Rough figures, taken from calculations and perturbed at random

crystal; system; theory; remark; result
A-type La2O3; Si(La)–Sr(La) complex; approximate HSE; the host may rearrange around Si_La–Sr_La(+2); transition level ε(2+/+) measured from the VBM 0.83 eV
InP; Co diffusing interstitially, 1+ charge state, unpaired electrons: 2; approximate r²SCAN; The search reached its limit of time before it had tried every likely hop, so a lower path is likelier than usual; energy barrier for three-dimensional migration 0.59 eV
AlN; B(Al)–Y(Al) complex; approximate HSE; -; transition level ε(0/−) measured down from the CBM 0.06 eV
GaN; Be(Ga)–S(N) complex; approximate HSE; -; binding energy of the complex for neutral pair from neutral constituents (energy cost of separating the pair) 4.21 eV